{"formula": "Ir2PdZn4", "sg": "I4/mmm", "xc": "ML-DFT (r2SCAN)", "plasma frequency [eV]": 4.4}
{"formula": "ScZr2Pt3Au3", "sg": "Amm2", "xc": "ML-DFT (r2SCAN)", "plasma frequency [eV]": 3.7}
{"formula": "tetragonal MgHgTe2 (magnesium mercury telluride)", "sg": "P-4m2, no. 115", "xc": "ML-DFT (r2SCAN)", "estimated band gap [eV]": 1.0}
{"formula": "tetragonal Mg5Mo2O8 (magnesium molybdenum oxide)", "sg": "I4/mmm, no. 139", "xc": "ML-hybrid DFT (HSE06)", "estimated band gap [eV]": 2.4}